Approximate values from a learned model for real and hypothetical materials

We ran ML-r2SCAN+rVV10 on amorphous Hf55Zr40La5 oxide (remark: a learned potential made the glass) and found that its formation energy is -3.71 eV/atom.

When amorphous Ti53Si31Mg16 oxide is calculated with ML-r2SCAN+rVV10 (remark: a learned potential made the glass), the formation energy is -3.14 eV/atom.

We ran ML-r2SCAN+rVV10 on a-C<sub>40</sub>N<sub>31</sub>B<sub>29</sub> (density 2.711 g/cm³) (remark: a learned potential made the glass) and found that its formation energy is -0.20 eV/atom.

We ran ML-r2SCAN+rVV10 on a-Ge<sub>45</sub>H<sub>55</sub> (density 2.240 g/cm³) (remark: a learned potential made the glass) and found that its formation energy is 0.30 eV/atom.